Surrogate-model predictions

| crystal | theory | remark | result |
|---|---|---|---|
| YB6 (111)/Sc (0001) interface | surrogate r²SCAN+rVV10 | this method has passed no lab check, and failed one on pairs that react | reversible work per unit area to separate the interface into two free surfaces 3.1 J/m2 |
| Pca2_1 CoAsS (010)/P-31m BaSb2O6 (10-12) stack | surrogate r²SCAN+rVV10 | - | work per unit area to separate the interface into two free surfaces 1 J/m2 |
| P-6m2 WN (10-12)/Cmcm YSi (010) stack | surrogate r²SCAN+rVV10 | - | work per unit area to separate the interface into two free surfaces 2.9 J/m2 |
| P6/mmm NbAu2 (10-11)/P6_3/mmc NbSe2 (0001) stack | surrogate r²SCAN+rVV10 | - | work per unit area to separate the interface into two free surfaces 1.4 J/m2 |
| Pm-3m HoMg(110) on P42/nmc ZrO2(101) | surrogate r²SCAN+rVV10 | this method failed a lab check: work of separation | work per unit area to separate the interface into two free surfaces 1.7 J/m2 |
| R32 Ni3S2(10-11) on Pm-3m CsBr(110) | surrogate r²SCAN+rVV10 | this method failed a lab check: work of separation | work per unit area to separate the interface into two free surfaces 0.4 J/m2 |
| R-3m Ba2NF (10-14)/Pmna PdP2O6 (210) stack | surrogate r²SCAN+rVV10 | - | work per unit area to separate the interface into two free surfaces 2.1 J/m2 |
| Fm-3m NbC(100) on P4/mmm NbIr(100) | surrogate r²SCAN+rVV10 | - | work per unit area to separate the interface into two free surfaces 3.4 J/m2 |